Estimates from a network trained on simulations for materials that may not exist (not simulated directly).

Compound; Space group; System; Theory; Remark; Result
Mg2Zn4Ni3O9; P21/m; -; ML-r2SCAN; -; high-frequency dielectric constant ε_∞ (r2SCAN) 4.6
monoclinic Zr₂Zn₂MoAu₇O₂; P2₁/m; -; ML-r2SCAN; -; bulk modulus B 145 GPa
trigonal La₄FeCuB₆; P-3m1; -; ML-r²SCAN+rVV10; -; enthalpy of formation -0.4 eV atom⁻¹
NaGa4Fe2B3N7; Cmc21; N vacancy, in the growth that favours it most; ML-r²SCAN with HSE06 band edges; further charges may be stable; E_form (E_F at midgap) 2.1 eV
ZrCu₅/cadmium selenide (0001); -; -; ML-r2SCAN; -; γ_int 0.0 J/m2
tetragonal Rh₂CrRu; P4/mmm; (221)-oriented surface; ML-r2SCAN; -; surface energy σ 2.6 J/m2
orthorhombic ZrTiMo₃C₅; Pmn2₁; -; ML-r2SCAN; -; bulk modulus B 310 GPa
AlGaAs (Al fraction 0.25)/In₀.₀₆₂₅Al₀.₆₈₇₅Ga₀.₂₅As₀.₀₆₂₅P₀.₇₅Sb₀.₁₈₇₅ heterojunction, pseudomorphic on GaAs(110); -; -; ML-HSE06 with spin–orbit coupling; this method failed a lab check; CBM of the second layer relative to the first layer -0.1 eV